ML-HSE06 gives triclinic K2Ir(OH)6 (P-1) a high-frequency dielectric constant of 2.79.
ML-HSE06 gives MnScTiO5 (Pbca) a high-frequency dielectric constant of 4.90.